A machine-learned model estimated all of the following values to approximate the stated functional; they are not calculations or measurements. Some random noise has been added.

The entry for an extra Pt atom on the monolayer directly beside the Ag adatom in 1L MoTe2 (remark: all defects neutral) records the estimated HSE06 defect-defect binding energy as 2.33 eV.
The binding energy (positive if they attract) (between neutral defects) that estimated HSE06 assigns to the tantalum-hafnium pair (Ta$_\text{Ce}$–Hf$_\text{i}$) in ceria (cerium dioxide) (Fm-3m, #225) is 1.3 eV.
For a vacancy of Hf next to Na on Si's site in HfSiO4 (I41/amd), we find the estimated HSE06 complex binding energy (positive if bound) for neutral pair from neutral constituents to be 3.10 eV.
Entry for a vacancy of N next to W on Si's site in Si2N2O (Cmc21): estimated HSE06 pair binding energy (positive = bound) for neutral pair from neutral constituents = 3.9 eV.
As for the complex formed by Sn incorporated on the Ge sublattice and an O vacancy in quartz-type germania, the E$_{b}$ (neutral defects, > 0 is attractive) with estimated HSE06 comes out at 1.0 eV.
For the pairing energy (neutral defects, energy cost of separating the pair) of vanadium on the Hf site complexed with Re on the Si site in HfSiO4 (I4_1/amd), estimated HSE06 yields 5.8 eV.
Estimated HSE06 puts the pairing energy (energy cost of separating the pair) for neutral defects for C on O's site next to N on O's site in Cu2O (Pn-3m) at -0.2 eV.
If you need the pairing energy (neutral defects, > 0 is attractive) for a C–Pd defect pair (C_O–Pd_Si) in zircon-type ZrSiO₄, estimated HSE06 gives 3.13 eV.
The predicted binding energy (positive if they attract) (between neutral defects) for a hafnium interstitial adjacent to a vanadium interstitial in zircon (ZrSiO₄), using estimated HSE06, is 0.42 eV.
Note that the estimated HSE06 binding energy (positive if they attract) (between neutral defects) for zinc at an interstitial site complexed with silver at an interstitial site (Znᵢ–Agᵢ) in zinc-blende GaSb (F4̄3m) is about 0.62 eV.
Estimated HSE06 E$_{bind}$ (energy released on pairing) for neutral pair from neutral constituents for the ruthenium-platinum pair ($\mathrm{Ru_{i}}$–$\mathrm{Pt_{i}}$) in tetragonal SnO: 1.0 eV.
With exchange and correlation described by estimated HSE06, the binding energy Eb (isolated defects minus complex) for neutral pair from neutral constituents for a Ba_Hf-C_O pair in monoclinic HfO2 (P21/c) is 2.3 eV.
The binding energy (positive if they attract) (between neutral defects) obtained with estimated HSE06 for the Li_Be–S_i pair in wurtzite BeO (P63mc, #186) is about 2.5 eV.
The association energy (energy cost of separating the pair) for neutral pair from neutral constituents that estimated HSE06 assigns to a rhenium-for-aluminum substitution adjacent to a sulfur-for-oxygen substitution in rhombohedral AlLaO$_{3}$ (R-3c) is 0.6 eV.
If estimated HSE06 is used for Se on O's site next to interstitial Au in cubic Sc2O3 (Ia-3), the resulting E_bind (neutral pair from neutral constituents, positive = bound) is 0.35 eV.
Note on a pair made of a Ru-on-W substitution and an Al interstitial defect in 2H-tungsten(IV) sulfide (P6<sub>3</sub>/mmc, No. 194): binding energy (positive if they attract) (between neutral defects) with estimated HSE06 is about 1.3 eV.
